Estimated by a model fitted to DFT

compound & functional & remark & work of separation [J/m²] \\
\hline
film of Mo(110) [Im-3m] on K2SnCl6(110) [Fm-3m] & ML-estimated r2SCAN+rVV10 & this method failed a lab check: work of separation & 1.54 \\
film of MgPSe3(0001) [R-3] on ScAl3C3(0001) [P63/mmc] & ML-estimated r2SCAN+rVV10 & - & 1.29 \\
film of BaZrO3(110) [Pm-3m] on ZrOS(110) [P213] & ML-estimated r2SCAN+rVV10 & - & 1.68 \\
Ca(001) deposited on V2O5(001) (shcherbinaite type) & ML-estimated r2SCAN+rVV10 & this method failed a lab check: a work of adhesion's change between two substrates & 3.42 \\
film of Y2BiO2(001) [I4/mmm] on ZrAl3(001) [I4/mmm] & ML-estimated r2SCAN+rVV10 & - & 2.37 \\
P-4m2 Ga2AsP(100) [zincblende (110)] on P21/m Bi2In4S9(001) & ML-estimated r2SCAN+rVV10 & - & 1.02 \\
film of SrSe(100) [Fm-3m] on PtO2(110) [Pnnm] & ML-estimated r2SCAN+rVV10 & - & 1.22 \\
film of VN(100) [Fm-3m] on SnO2(100) [P42/mnm] & ML-estimated r2SCAN+rVV10 & this method failed a lab check: work of separation & 1.51 \\
film of NbIr(100) [P4/mmm] on FeSi2(010) [Cmce] & ML-estimated r2SCAN+rVV10 & this method failed a lab check: work of separation & 3.74 \\
Al(001) deposited on N-ended TaN(0001) (tungsten carbide structure) & ML-estimated r2SCAN+rVV10 & this method has passed no lab check, and failed one on pairs that react & 4.77 \\
I4/mcm Mo5Ge3(101) on Fm-3m Ir(111) & ML-estimated r2SCAN+rVV10 & - & 4.55 \\
film of Pd3B(001) [Pnma] on ZnGeAs2(100) [I-42d] & ML-estimated r2SCAN+rVV10 & this method failed a lab check: work of separation & 1.95 \\
R-3m MoB2(10-11) on R-3c ZnCO3(10-14) & ML-estimated r2SCAN+rVV10 & this method failed a lab check: work of separation & 1.27 \\
film of MgAl2Se4(0001) [R-3m] on BP(110) [F-43m] & ML-estimated r2SCAN+rVV10 & - & 0.25 \\
film of Ni3C(01-12) [R-3c] on Au(111) [Fm-3m] & ML-estimated r2SCAN+rVV10 & - & 3.3 \\
Nb(110) on CoSi2(110) (fluorite structure) & ML-estimated r2SCAN+rVV10 & this method has passed no lab check, and failed one on pairs that react & 4.21 \\
film of MoN(10-10) [P63mc] on TmMg(100) [Pm-3m] & ML-estimated r2SCAN+rVV10 & - & 3.64 \\
film of CaMg2N2(10-11) [P-3m1] on CaMg2As2(10-11) [P-3m1] & ML-estimated r2SCAN+rVV10 & - & 1.01 \\
Cmcm YGe(010) on R-3 NiTiO3(0001) & ML-estimated r2SCAN+rVV10 & this method failed a lab check: work of separation & 2.47 \\
film of Ag2F(01-11) [P-3m1] on NiSi(111) [Pnma] & ML-estimated r2SCAN+rVV10 & - & 2.11 \\
film of PrH2(110) [Fm-3m] on CaGa2As2(11-20) [R-3m] & ML-estimated r2SCAN+rVV10 & this method failed a lab check: work of separation & 1.24 \\
film of TiN(100) [Fm-3m] on CaTiO3(001) [Pnma] & ML-estimated r2SCAN+rVV10 & this method failed a lab check: work of separation & 1.54 \\
film of Al(100) [Fm-3m] on PaN(100) [Fm-3m] & ML-estimated r2SCAN+rVV10 & - & 1.96 \\
film of Zn(10-10) [P63/mmc] on AlSb(110) [F-43m] & ML-estimated r2SCAN+rVV10 & this method failed a lab check: work of separation & 0.79 \\